Estimates for ideal, clean interfaces

crystal; theory; remark; ideal work of separation [J m⁻²]
Rh(001) on Nb2C(0001) (anti-CdI2 structure); ML-r²SCAN+rVV10; this method has passed no lab check, and failed one on pairs that react; 6.42
film of tetragonal CoPt(001) on cubic yttrium monoselenide (100); ML-r²SCAN+rVV10; -; 2.34